Estimated by a model fitted to DFT

According to ML-estimated r²SCAN+rVV10, I4/mcm Hf2Si(001) on top of Fm-3m ErAs(100) has an ideal work of separation (W_sep) of 2.56 J m⁻². According to ML-estimated r²SCAN+rVV10, Fm-3m LaMg3(100) on R3m MoS2(0001) (remark: this method failed a lab check: work of separation) has an ideal work of separation (W_sep) of 1.14 J m⁻².